Properties predicted by machine learning for materials that may not exist (not simulated directly)

formula	space group	functional	largest local moment [Bohr magnetons]
In₄NiYb	Cmcm	ML-DFT-r2SCAN	0.209